Predictions of a model fitted to DFT for materials that may not exist (not first-principles results)

1. Ir13 La1 (space group No. 226), (110) surface: ML-r2SCAN electron work function 4.6 eV